Estimates for ideal, clean interfaces

{"compound": "Pm-3n Nb3Sn(100) on Cmcm TiSi2(010)", "method": "ML-r2SCAN+rVV10", "work of separation [J m⁻²]": 3.4}
{"compound": "rhombohedral Ni3Se2(10-11)/tetragonal Ti5Se4(110) interface", "method": "ML-r2SCAN+rVV10", "work of separation [J m⁻²]": 0.9}
{"compound": "cubic Ta(100)/rhombohedral RbHoO2(10-11) interface", "method": "ML-r2SCAN+rVV10", "remark": "this method failed a lab check: work of separation", "work of separation [J m⁻²]": 1.5}
{"compound": "orthorhombic Cu2GeTe3(101)/cubic SrCl2(111) interface", "method": "ML-r2SCAN+rVV10", "remark": "this method failed a lab check: work of separation", "work of separation [J m⁻²]": 0.2}
{"compound": "Fd-3m Si(110) on Pnma Ca3AsN(100)", "method": "ML-r2SCAN+rVV10", "work of separation [J m⁻²]": 1.7}
{"compound": "tetragonal Nb21S8(100)/orthorhombic PdSi(101) interface", "method": "ML-r2SCAN+rVV10", "work of separation [J m⁻²]": 2.9}
{"compound": "rhombohedral LaAlO3(11-20)/orthorhombic CaSnO3(100) interface", "method": "ML-r2SCAN+rVV10", "work of separation [J m⁻²]": 3.7}
{"compound": "rhombohedral Mo3Te4(10-11)/orthorhombic Ba2ZnBi2(010) interface", "method": "ML-r2SCAN+rVV10", "remark": "this method failed a lab check: work of separation", "work of separation [J m⁻²]": 0.9}
{"compound": "hexagonal Pd2Si(11-21)/rhombohedral PtCoO2(0001) interface", "method": "ML-r2SCAN+rVV10", "work of separation [J m⁻²]": 5.1}
{"compound": "orthorhombic SrZrO3(101)/cubic RbH(100) interface", "method": "ML-r2SCAN+rVV10", "work of separation [J m⁻²]": 1.6}
{"compound": "cubic LaNi2(100)/hexagonal ZnO(10-10) interface", "method": "ML-r2SCAN+rVV10", "remark": "this method failed a lab check: work of separation", "work of separation [J m⁻²]": 2.2}
{"compound": "cubic Na(110)/cubic MgAu(111) interface", "method": "ML-r2SCAN+rVV10", "work of separation [J m⁻²]": 1.4}
{"compound": "TaN(10-10) [P-62m]/cubic SrCl2(110) interface", "method": "ML-r2SCAN+rVV10", "remark": "this method failed a lab check: work of separation", "work of separation [J m⁻²]": 1}
{"compound": "hexagonal WB2(0001)/orthorhombic Nb2C(100) interface", "method": "ML-r2SCAN+rVV10", "work of separation [J m⁻²]": 4.8}
{"compound": "orthorhombic Mg2SiO4(100)/orthorhombic Sr3P4(010) interface", "method": "ML-r2SCAN+rVV10", "work of separation [J m⁻²]": 0.9}
{"compound": "trigonal BaZnO2(01-12)/cubic InP(110) interface", "method": "ML-r2SCAN+rVV10", "work of separation [J m⁻²]": 1.1}